Q: What does ML-r2SCAN+U give for NiFeAlO₄ (space group P4₁22)?
A: The estimated direct-gap volume deformation potential aV is 0.9 eV.

Task: estimate the ML-HSE06 + SOC result for the Hg₀.₅Zn₀.₅S₀.₃₇₅Se₀.₆₂₅–Zn₀.₀₆₂₅Mg₀.₉₃₇₅Se₀.₅Te₀.₅ heterointerface, pseudomorphic on GaSb(110).
Answer: estimated energy gap of Hg₀.₅Zn₀.₅S₀.₃₇₅Se₀.₆₂₅ 0.6 eV